Estimated by a model fitted to DFT

compound & space group & case & theory & result \\
\hline
alpha-quartz SiO$_2$ & P3$_2$21, No. 154 & nearest-neighbor Sn$_{Si}$–V$_{Si}$ pair & estimated HSE06 hybrid DFT & association energy for neutral defects (> 0 is attractive) 1.53 eV \\
diamond cubic Si & - & nearest-neighbor Al$_{Si}$–V$_{Si}$ pair & ML-estimated HSE06 hybrid DFT & association energy for Al$_{Si}^{-1}$ + V$_{Si}^{+2}$ -> (Al$_{Si}$–V$_{Si}$)$^{+1}$ (> 0 is attractive) 1.73 eV \\
monoclinic HfO2 & P21/c & B on Hf's site next to Mn on Hf's site & ML-predicted HSE06 hybrid DFT & association energy for B$_{Hf}^{+1}$ + Mn$_{Hf}^{+2}$ -> (B$_{Hf}$–Mn$_{Hf}$)$^{+3}$ (> 0 is attractive) 0.48 eV \\
diamond-cubic Ge & Fd$\bar{3}$m, No. 227 & nearest-neighbor S$_{Ge}$–Se$_{Ge}$ pair & ML-HSE06 hybrid DFT & association energy for neutral defects (> 0 is attractive) 1.87 eV \\
HfZrO$_4$ & Pc, No. 7 & nearest-neighbor K$_{i}$–O$_{i}$ pair, ordered alloy phase & surrogate HSE06 hybrid DFT & association energy for K$_{i}^{+1}$ + O$_{i}^{-2}$ -> (K$_{i}$–O$_{i}$)$^{-1}$ (> 0 is attractive) 0.76 eV \\
zinc-blende InP & - & nearest-neighbor O$_{P}$–Ni$_{i}$ pair & estimated HSE06 hybrid DFT & association energy for n-type limit, E$_F$ = E$_c$ (> 0 is attractive) 0.47 eV \\
B1 MgO & - & nearest-neighbor Sc$_{Mg}$–Sn$_{Mg}$ pair & surrogate HSE06 hybrid DFT & association energy for neutral defects (> 0 is attractive) 0.58 eV \\
cubic Y$_2$O$_3$ & Ia$\bar{3}$, No. 206 & nearest-neighbor H$_{i}$–H$_{i}$ pair & ML-estimated HSE06 hybrid DFT & association energy for H$_{i}^{+1}$ + H$_{i}^{+1}$ -> (H$_{i}$–H$_{i}$)$^{+2}$ (> 0 is attractive) -0.22 eV \\
wurtzite AlN & - & nearest-neighbor Hf$_{Al}$–O$_{i}$ pair & ML-HSE06 hybrid DFT & association energy for Hf$_{Al}^{+1}$ + O$_{i}^{-2}$ -> (Hf$_{Al}$–O$_{i}$)$^{-1}$ (> 0 is attractive) 1.99 eV \\
2H-WSe$_2$ & - & nearest-neighbor In$_{W}$–Sn$_{W}$ pair & ML-predicted HSE06 hybrid DFT & association energy for p-type limit, E$_F$ = E$_v$ (> 0 is attractive) 0.12 eV \\
wurtzite BeO & - & nearest-neighbor In$_{Be}$–Na$_{i}$ pair & ML-predicted HSE06 hybrid DFT & association energy for neutral defects (> 0 is attractive) 3.21 eV \\
2H-MoS2 & P63/mmc & C on S's site next to Y on Mo's site & ML-HSE06 hybrid DFT & association energy for n-type limit, E$_F$ = E$_c$ (> 0 is attractive) -0.44 eV \\
zinc-blende SiGe & - & nearest-neighbor Ag$_{Ge}$–Sb$_{Si}$ pair, ordered alloy phase & ML-estimated HSE06 hybrid DFT & association energy for E$_F$ = E$_v$ + E$_g$/2 (> 0 is attractive) 0.76 eV \\
4H-SiC & - & nearest-neighbor Ti$_{C}$–Cl$_{i}$ pair & ML-HSE06 hybrid DFT & association energy for neutral defects (> 0 is attractive) 1.6 eV \\
beta-Ga$_2$O$_3$ & C2/m, No. 12 & nearest-neighbor In$_{Ga}$–Li$_{i}$ pair & surrogate HSE06 hybrid DFT & association energy for In$_{Ga}^{0}$ + Li$_{i}^{+1}$ -> (In$_{Ga}$–Li$_{i}$)$^{+1}$ (> 0 is attractive) 0.03 eV \\
quartz-type GeO$_2$ & - & nearest-neighbor F$_{O}$–Te$_{O}$ pair & ML-HSE06 hybrid DFT & association energy for neutral defects (> 0 is attractive) 0.85 eV \\